Calculated results with some random noise added

Formula, Symmetry, Case, Theory, Remark, Result
SiC, -, "Fe_int carrying total charge 0, 4H, unpaired electrons: 2", approximate r2SCAN, -, rate-limiting migration barrier (within the (0 0 1) plane) 1.89 eV
ZnSe, -, "diffusing Ge interstitials in charge state 0, zinc-blende", approximate HSE06, -, migration barrier (in all three dimensions) 0.69 eV
Ga2O3, -, "Cu atom at an interstitial site in charge state +1, β-phase", approximate r2SCAN, -, migration barrier (along [0 1 0]) 0.57 eV
GaN, -, "Si interstitial with charge +2, wurtzite", approximate HSE06, "In r2SCAN a form with the displaced host atom further from the guest, or the host further rearranged, lies up to 0.3 eV below the lowest compact form", rate-limiting migration barrier (within the (0 0 1) plane) 1.13 eV
HfSiO4, I41/amd, "mobile interstitial P carrying total charge +5, zircon-type", approximate HSE06, "r2SCAN's barrier changed by -0.31 eV from the smaller supercell to the larger, so it may not be converged in the cell's size; In r2SCAN a form with the displaced host atom further from the guest, or the host further rearranged, lies up to 0.6 eV below the lowest compact form", rate-limiting migration barrier (along [0 0 1]) 1.31 eV
germanium, -, Au_i^+1, approximate r2SCAN, -, rate-limiting migration barrier (in all three dimensions) 0.27 eV